Crystal  Symmetry  Functional  Result
CoAl(110) (Pm-3m) on top of Ag2BaSnSe4(001) (I222)  -  ML-r2SCAN+rVV10  shortest interfacial contact distance 2.3 angstrom
Sc6In3Al  Cmmm  ML-r2SCAN meta-GGA  fraction of incident sunlight absorbed by an opaque specimen 44 %
BaGa4Se7  Pmn21  ML-r2SCAN+rVV10  volume per atom 26 Å³/atom
copper tungsten selenide  P-42m  ML-r2SCAN+rVV10  vibrational free energy at 298 K -31 meV/atom